formula	symmetry	case	functional	remark	result
amorphous Al12P9Se79	-	-	ML-r2SCAN	a learned potential made the glass	low-frequency dielectric constant 9.3
Y2S2Te	I4/mmm	N on S's site	ML-r2SCAN with HSE06 band edges	further charges may be stable	E(0/−1) - E_VBM 0.02 eV